ML estimates for materials that may not exist (not simulated directly)

Compound, Space group, Theory, Largest phonon frequency in the Brillouin zone [1/cm]
brenkite (Ca2(CO3)F2), -, ML-r2SCAN, 1571
Sb2Ti4O11, #15, ML-r2SCAN, 913
GaPdGe, #189, ML-r2SCAN, 224
Sr6CaHf(BO3)6, #148, ML-r2SCAN, 1379
nickel tungstate, #14, ML-r2SCAN+U, 895
K2In2SiS6, #9, ML-r2SCAN, 572
alpha-SrGe(PO4)2, -, ML-r2SCAN, 1242
GdWO4Cl, #2, ML-r2SCAN, 1014
MnAl2Te3S, #1, ML-r2SCAN+rVV10, 418
CaVCoPO6, P-1, ML-r2SCAN+U, 1093
Ba5P2O2, Fmmm, ML-r2SCAN+rVV10, 406
SrInGaSe3S, #1, ML-r2SCAN+rVV10, 359
Ba3NbP3O, #62, ML-r2SCAN+rVV10, 688
CaSrTe2, #166, ML-r2SCAN+rVV10, 212
TaAs, P-6m2, ML-r2SCAN, 274
DyBSeSCl2, C2221, ML-r2SCAN, 885
TmCuTe2, #166, ML-r2SCAN, 188
SrCaO2, #152, ML-r2SCAN, 574
BaSrS2, #166, ML-r2SCAN+rVV10, 278
BaSrAg2Te2F2, P4mm, ML-r2SCAN, 314
Sr2MnHfS5, #36, ML-r2SCAN, 364
Li2WSe4O12, #15, ML-r2SCAN, 951
Ca23CrSn4O32, #10, ML-r2SCAN, 632
MnP2O8, #15, ML-r2SCAN, 1262
Sr4N3, #139, ML-r2SCAN, 603
PbSn(PO4)2, #15, ML-r2SCAN, 1197
Fr3BiO3, #14, ML-r2SCAN, 584
BaScTeO6, P312, ML-r2SCAN, 679
cesium germanium iodide, #160, ML-r2SCAN+rVV10, 173
C14H14Cu2Br2N4, P-1, ML-r2SCAN+rVV10, 3238
Tl2SnAs2Se6, Pbam, ML-r2SCAN+rVV10, 274
HgZnS2, #122, ML-r2SCAN, 326